Estimates for ideal, clean interfaces

{"formula": "Re(0001)/fluorite-structured SrF₂(111) interface", "xc": "ML-r2SCAN+rVV10", "remark": "this method failed a lab check: a work of adhesion's change between two substrates", "work of separation [J/m²]": 0.5}
{"formula": "Fm3̄m Mg₂Sn(111) grown on Pn3̄m SiC₂N₄(111)", "xc": "ML-r2SCAN+rVV10", "work of separation [J/m²]": 1.1}
{"formula": "Fd3̄m MgCu₂(100) grown on I4/mcm Ba₃SiO₅(001)", "xc": "ML-r2SCAN+rVV10", "remark": "this method failed a lab check: work of separation", "work of separation [J/m²]": 1.1}
{"formula": "P2₁/m Pt₆Si₅(001) grown on P4₂/mnm Ti₂N(210)", "xc": "ML-r2SCAN+rVV10", "work of separation [J/m²]": 4}
{"formula": "I4/mmm Th₂N₂Te(103) grown on Fm3̄m Li₃Sb(111)", "xc": "ML-r2SCAN+rVV10", "work of separation [J/m²]": 0.8}
{"formula": "R3̄m BaTiF₆(112̄0) grown on Fm3̄m NaI(100)", "xc": "ML-r2SCAN+rVV10", "work of separation [J/m²]": 0.2}
{"formula": "P6̄m2 NbN(101̄0) grown on Fm3̄m K₂Se(111)", "xc": "ML-r2SCAN+rVV10", "remark": "this method failed a lab check: work of separation", "work of separation [J/m²]": 0.5}
{"formula": "Pm3̄m VTc(111) grown on Pnma PtGe(101)", "xc": "ML-r2SCAN+rVV10", "work of separation [J/m²]": 4.3}